Properties predicted by machine learning for possibly hypothetical materials (not first-principles results).

Ba3Ca5Si4 in Pm, no. 6, interstitial barium, at the defect's most favorable μ limit; ML-r2SCAN with HSE06 band edges (remark: further charges may be stable); defect formation enthalpy with the Fermi energy at midgap: 1.8 eV
Mg2MoN4Zn in I-42m, no. 121, scandium-on-magnesium substitution; an ML model of the study of a defect (r2SCAN+rVV10, against HSE06's band edges, with one trapped carrier's self-interaction removed) (remark: further charges may be stable); E_form (mid-gap Fermi level, growth conditions favoring the defect): 0.3 eV
scandium(III) nitride (ScN) in F-43m, no. 216, silicon-on-nitrogen substitution, at the defect's most favorable μ limit; ML-r2SCAN with HSE06 band edges (remark: further charges may be stable); defect formation enthalpy with the Fermi energy at midgap: 4.0 eV
S4SiSn2 in Pnma, no. 62, antisite sulfur on the silicon sublattice, at the defect's most favorable μ limit; ML-r2SCAN+rVV10 with HSE06 band edges (remark: further charges may be stable); defect formation enthalpy with the Fermi energy at midgap: 2.4 eV
AlMgSe4Y in Imma, no. 74, zirconium-on-yttrium substitution, at the defect's most favorable μ limit; ML-r2SCAN+rVV10 with HSE06 band edges (remark: further charges may be stable); defect formation enthalpy with the Fermi energy at midgap: -0.8 eV
Cu2HfK2S4 in C2/m, no. 12, strontium-on-potassium substitution, at the defect's most favorable μ limit; ML-r2SCAN+rVV10 with HSE06 band edges (remark: further charges may be stable); defect formation enthalpy with the Fermi energy at midgap: 0.6 eV
FNa5Nd4O16Si4 in I-4, no. 82, aluminum-on-silicon substitution, at the defect's most favorable μ limit; ML-r2SCAN with HSE06 band edges (remark: further charges may be stable); defect formation enthalpy with the Fermi energy at midgap: 0.1 eV
mercury(II) sulfide (HgS) in F-43m, no. 216, lanthanum-on-mercury substitution, at the defect's most favorable μ limit; ML-r2SCAN+rVV10 with HSE06 band edges (remark: further charges may be stable); defect formation enthalpy with the Fermi energy at midgap: 0.6 eV
silicon ditelluride (SiTe2) in I4_1/a, no. 88, antisite tellurium on the silicon sublattice, at the defect's most favorable μ limit; ML-r2SCAN+rVV10 with HSE06 band edges (remark: further charges may be stable); defect formation enthalpy with the Fermi energy at midgap: 1.2 eV
AgNa3O2 in Ibam, no. 72, vanadium-on-sodium substitution, at the defect's most favorable μ limit; ML-r2SCAN with HSE06 band edges (remark: further charges may be stable); defect formation enthalpy with the Fermi energy at midgap: 7.1 eV
GdLi3Sb2 in P-3m1, no. 164, antisite gadolinium on the antimony sublattice, at the defect's most favorable μ limit; ML-r2SCAN with HSE06 band edges (remark: further charges may be stable); defect formation enthalpy with the Fermi energy at midgap: 2.4 eV
AsKSeZr in R3m, no. 160, gold-on-arsenic substitution, at the defect's most favorable μ limit; ML-r2SCAN+rVV10 with HSE06 band edges (remark: further charges may be stable); defect formation enthalpy with the Fermi energy at midgap: 1.1 eV
FeGaLi2O12Si4 in P-1, no. 2, gold interstitial, at the defect's most favorable μ limit; ML-r2SCAN with HSE06 band edges (remark: further charges may be stable); defect formation enthalpy with the Fermi energy at midgap: 3.6 eV
C6H8BKN4 in Cmc2_1, no. 36, antisite hydrogen on the nitrogen sublattice, at the defect's most favorable μ limit; ML-r2SCAN with HSE06 band edges (remark: further charges may be stable); defect formation enthalpy with the Fermi energy at midgap: 1.1 eV
Al2BeN4Si in I-4, no. 82, hydrogen interstitial; an ML model of the study of a defect (r2SCAN, against HSE06's band edges, with one trapped carrier's self-interaction removed) (remark: further charges may be stable); E_form (mid-gap Fermi level, growth conditions favoring the defect): 1.7 eV
Ba2O6SnW in P6_3/mmc, no. 194, oxygen vacancy, at the defect's most favorable μ limit; ML-r2SCAN with HSE06 band edges (remark: further charges may be stable); defect formation enthalpy with the Fermi energy at midgap: 1.3 eV